Compound & Symmetry & Theory & Im ε$_{inter}$ at ħω = 3 eV \\
\hline
InPt2Cu & Imma & ML-DFT-r2SCAN & 11.5 \\
Cr-Ga-Y compound Cr$_{6}$GaY & Pm$\bar{3}$ & ML-DFT-r2SCAN & 17.1 \\
scandium indium sulfide (Sc$_{6}$InS$_{4}$) & Cmcm & ML-DFT-r2SCAN & 5.80 \\
Ca-Pt-Zn compound Ca$_{3}$Pt$_{4}$Zn$_{4}$ & Immm & ML-DFT-r2SCAN & 10.5 \\
Ni4Se3P & P-6m2 & ML-DFT-r2SCAN & 7.30 \\
terbium iron silicide (Tb$_{3}$Fe$_{2}$Si$_{3}$) & Cmcm & ML-DFT-r2SCAN & 12.2 \\
silver(I) tellurate (Ag$_{2}$TeO$_{4}$) & Pbam & ML-DFT-r2SCAN & 2.05 \\
magnesium zirconium arsenide (MgZrAs$_{2}$) & R$\bar{3}$m & ML-DFT-r2SCAN & 7.76 \\
Ti-Au-Cu compound TiAu$_{3}$Cu & C2/c & ML-DFT-r2SCAN & 16.8 \\
Mg-Rh-Ga compound Mg$_{3}$RhGa$_{8}$ & R3m & ML-DFT-r2SCAN & 19.0 \\
Li$_{5}$V$_{6}$BN$_{4}$ & R3 & ML-DFT-r2SCAN & 11.1 \\
Nb-Ta-Ir compound Nb$_{6}$TaIr & Amm2 & ML-DFT-r2SCAN & 17.7 \\